## a-Ti₀.₆Ba₀.₄O₁.₆ deposited on GaN
ML-r2SCAN with hybrid band edges results
remark: a learned potential made the glass; this method failed a lab check
Ec(insulator) - Ec(semiconductor): 1.6 eV

## a-Ta₀.₈Tb₀.₂O₁.₆₇N₀.₄₂ deposited on GaN
ML-r2SCAN with hybrid band edges results
remark: a learned potential made the glass; this method failed a lab check; 4f levels left out
Ec(insulator) - Ec(semiconductor): 0.9 eV